Estimates, from a fitted model

For each compound: ML-estimated thermal conductivity [W/(m K)]; ML-estimated bulk modulus [GPa]
Gd<sub>4</sub>O<sub>6</sub>SSr 2.41 120
cobalt(III) chloride (CoCl<sub>3</sub>) 1.89 23
CoS<sub>4</sub>Sc<sub>2</sub> 3.16 80
Ag<sub>9</sub>O<sub>5</sub>Tl 0.79 66
AgCoSe<sub>2</sub> 4.44 73
NdSbLi 9.3 56
Bi<sub>2</sub>S<sub>5</sub>Sn 0.92 37
CuCo<sub>0.09</sub>Sn<sub>1.91</sub>S<sub>4</sub> 1.25 60
K<sub>3</sub>O<sub>3</sub>P 1.57 31
Te0.76Se0.24 1.36 20
O<sub>6</sub>PdSr<sub>4</sub> (R-3c) 2.13 110
Al<sub>4</sub>GaSe<sub>8</sub> (F-43m) 1.36 43
GaAs0.96Bi0.04 15.6 73
GaNaSe<sub>2</sub> 1.62 31
K<sub>2</sub>P<sub>2</sub>Si (Ibam) 2.41 25
Mg<sub>0.97</sub>Mn<sub>0.03</sub>SiN<sub>2</sub>Yb<sub>0.02</sub>O<sub>0.03</sub> 17.5 180
AgIn<sub>1.47</sub>Sn<sub>0.53</sub>S<sub>4</sub> 1.02 61
PTaV 18.3 220
Ho2PbO5 2.99 150
Sc<sub>0.79</sub>Yb<sub>0.21</sub>BO<sub>3</sub> 7.9 160
C<sub>0.95</sub>N<sub>0.05</sub> 83 120
MgNa<sub>2</sub>S<sub>4</sub>Si 1.48 36
Ag<sub>6</sub>HoRbTe<sub>5</sub> 0.267 39
Re<sub>0.2</sub>W<sub>0.8</sub>O<sub>3</sub> 4.46 100
PdSb<sub>2</sub>Zr<sub>2</sub> 5.6 110
CoPTi 11.1 200
Zn2Si 8.5 77
F<sub>8</sub>Li<sub>2</sub>LuYb 2.86 80
ZnSnP<sub>1.72</sub>As<sub>0.28</sub> 3.56 69
KGa4CoSe8 1.06 33
Ca<sub>2</sub>Dy 20.0 23
Ag<sub>3</sub>O<sub>2</sub>Rb 0.89 30